Surrogate-model predictions for materials that may not exist.

formula  space group  system  functional  remark  result
monoclinic As4 In4 La2 O21 Zn2  C2/m, #12  nitrogen incorporated on the oxygen sublattice (N_{O})  ML-DFT-HSE06  further charges may be stable  (0/−) CTL above the VBM 1.99 eV
NaFe2Ge  Pmmn  -  ML-DFT-r2SCAN  -  G 24.2 GPa
monoclinic C10H18N2O3  P2_1, #4  niobium incorporated on the nitrogen sublattice (Nb_{N})  ML-DD-RSH-CAM  further charges may be stable  (0/−) CTL above the VBM 6.66 eV
rhombohedral As6 K1 S4 Se6 U1  R-3, #148  -  ML-DFT-r2SCAN  -  electronic contribution to the dielectric constant from r2SCAN 7.38